This document contains no calculations or measurements, only machine-learned estimates of what each named method would give. Some random noise has been added.

ML-estimated r2SCAN | interstitial H where Zn meets SiGe(001) (remark: an idealized interface) | interfacial dopant segregation energy | -0.85 eV
In this work, the bulk-to-interface segregation energy for Be occupying one Si site at the interface that SiGe(001) forms with RhO2 (remark: an idealized interface) at the ML-estimated r2SCAN level is -2.2 eV.
Here the segregation energy for substitutional As on the Si site in the interfacial region of NiAs2 (relaxed from COD 9012572)/Si(001) (remark: an idealized interface) is given by ML-estimated r2SCAN as about -0.8 eV.
This section concerns substitutional B on the Si site at the buried interface of amorphous Al2Hf2O7-covered Si(001) (remark: an idealized interface; a learned potential made the glass), whose segregation energy (negative when the best interface site is more stable than a site inside the semiconductor) in ML-estimated r2SCAN is -0.3 eV.
For a system consisting of the Zr5Ge3/Si(001) interface with an extra Zr atom between lattice sites (remark: an idealized interface), the ML-estimated r2SCAN segregation energy (minimum dopant energy over interface sites minus its energy within the semiconductor) is about -3.87 eV.
Turning to an extra F atom between lattice sites at an interface site in the La (fcc)/Si(110) stack (remark: an idealized interface), the ML-estimated r2SCAN segregation energy (negative when the best interface site is more stable than a site inside the semiconductor) amounts to -3.35 eV.
For the segregation energy (energy change on moving the dopant from inside the semiconductor to its most stable interface site) for an interstitial vanadium atom at the plane of contact between Zr5Ge3 and Si(001) (remark: an idealized interface), the ML-estimated r2SCAN value is -2.5 eV.
Modelling substitutional Al on the Si site at an interface site in the YZn3/Si(110) stack (remark: an idealized interface) with ML-estimated r2SCAN, one finds that the segregation energy (energy change on moving the dopant from inside the semiconductor to its most stable interface site) is -0.7 eV.
In the case of an extra Ni atom between lattice sites where RhGe meets Si(001) (remark: an idealized interface), the bulk-to-interface transfer energy (dopant energy at the best interface site minus that in the semiconductor) from ML-estimated r2SCAN is -1.3 eV.
